Approximate values from a learned model for possibly hypothetical materials (not first-principles results).

BaZnMnF6(10-10) (space group P312, #149) by ML-r2SCAN+U => ionisation energy 5.7 eV
Ti3Ga2 (space group P4/mbm, #127) by ML-r²SCAN => electrical resistivity at 300 K 80 micro-ohm cm
a-Al0.7Si0.3O1.65/1L-MoS2 interface by ML-r2SCAN with hybrid band edges (remark: a learned potential made the glass; this method failed a lab check) => conduction-band offset ΔEc (barrier for electrons) 2.4 eV
BaSrTiFePN2H (space group Pmmn) by ML-r²SCAN => estimated energy gap 0.1 eV
amorphous Ge-S-Te-Ga (33 at.% S, 26 at.% Te and 4 at.% Ga, balance Ge) by ML-r2SCAN with HSE06's shift (remark: a learned potential made the glass; this method failed a lab check) => estimated Tauc optical gap 0.8 eV
CrTi3Te6 (space group I4/m, #87) by ML-r²SCAN => estimated energy gap 0.0 eV
YScSi2Te2Se4 (space group P-1, #2), point defect V_Sc, defect formation energy minimized over growth conditions by ML-r2SCAN+rVV10 with HSE06 band edges (remark: further charges may be stable) => ΔHf (EF = E_VBM + Eg/2) 2.0 eV
amorphous Co70Fe14Y16 by ML-r²SCAN (remark: a learned potential made the glass) => ρ 7.5 g/cm³
NiO(100) (Fm-3m) on a SrBiO3(011) (P21/c) substrate, lattice match 2 by ML-r2SCAN+rVV10 (remark: this method failed a lab check) => work of separation W_sep 0.9 J m⁻²
RbLiMoO4 (space group Cc, #9), point defect Pd_Li by ML-r2SCAN with HSE06 band edges (remark: further charges may be stable) => charge-state transition level (1+/0) referenced to the VBM 3.2 eV
Sr2Si4Ge3O16 (space group Cmce, #64), vacancy-mediated O self-diffusion, ion charge: -2, path: the easiest by ML-r2SCAN on a learned potential's paths => E_mig 0.9 eV
amorphous Si27.8Ta5.3Y2.1O50.6N14.3 by an ML model of a learned potential => ρ 3.4 g/cm³